Properties predicted by machine learning for materials that may not exist (not calculations)

With ML-r2SCAN, we obtain for TiBeH2WO7 (P2/c) (temperature: 300 K) an isochoric heat capacity per unit volume of 2.48 MJ/(m³ K).